Provenance: each value below was estimated by a machine-learned model emulating the named method, and none was calculated or measured. Some random noise has been added.

If ML-predicted r2SCAN is used for Sc(0001) on spinel-type MgAl2O4(001) with 2.3 atoms/nm² of Cl between them (remark: not checked against measurements), the resulting impurity-modified work of separation is 0.4 J/m².
Applied to the defect in Ge (Fd-3m) made by adding one Fe atom in an interstitial position to a complex of one vacancy and four S on adjoining lattice sites, ML-predicted HSE06 gives the neutral-interstitial binding energy as 1.7 eV.
The defect-pair binding energy (all species neutral, positive for attraction) that ML-predicted HSE06 assigns to a single Ni interstitial and an extra C atom between lattice sites side by side in bixbyite Sc2O3 is 4.3 eV.
Note that the ML-predicted r2SCAN work of separation after relaxation for La(001)/β-YF3-type YF3(010) with C at 12.0 atoms per nm² between film and substrate (remark: not checked against measurements) is 0.90 J/m².
The ML-predicted HSE06 binding energy for a pair of adjacent defects in Ge (Fd-3m) comprising the Al_i defect and one Zr atom in place of a host Ge atom (remark: all defects neutral) is 3.47 eV.
Result for ZnO containing a single S atom replacing O and B at an interstitial site as nearest neighbours, ML-predicted HSE06 level, complex binding energy (sum of the two neutral formation energies minus that of the neutral pair): -0.5 eV.
System: a cluster of one Sn and one Se substituted next to a vacancy in Si (Fd-3m); functional: ML-predicted HSE06; total binding energy (neutral cluster relative to all its separate neutral parts, positive if bound): about 3.85 eV.
Note that the ML-predicted r2SCAN bulk-to-interface segregation energy for AuCu on Si(001) with the Nb interstitial at the interface (remark: an idealized interface) is about -1.4 eV.
When Be at a site normally held by Si at the Si(001) face beneath a layer of NbIr (relaxed from COD 2310164) (remark: an idealized interface) is treated with ML-predicted r2SCAN, the bulk-to-interface segregation energy is about -2.7 eV.
The ML-predicted HSE06 data give the association energy (energy released on pairing, with all species neutral) for La on the Si sublattice paired with substitutional Li at nearest-neighbour distance in silicon as 3.4 eV.
Our ML-predicted HSE06 estimate of the cluster binding energy (isolated neutral vacancy and dopants minus the neutral cluster) for a monovacancy with two Be and two Zn substituted in its first shell in Si is 6.5 eV.
